Machine-learning estimates, not calculations

- Pd(111)–wolframite-type MgWO4(−111) interface: ML-predicted r²SCAN+rVV10 (remark: this method failed a lab check: a work of adhesion's change between two substrates) W_sep 0.96 J/m^2
- I4/mcm Hf2Si(211) on R-3m KSmS2(0001): ML-predicted r²SCAN+rVV10 (remark: this method failed a lab check: work of separation) W_sep 0.35 J/m^2